Calculated results with some random noise added

crystal	case	theory	pair binding energy at total charge -2 [eV]
monoclinic HfO2	first-neighbour pair formed by one Zr atom in place of a host Hf atom and the O vacancy	approximate HSE06	0.2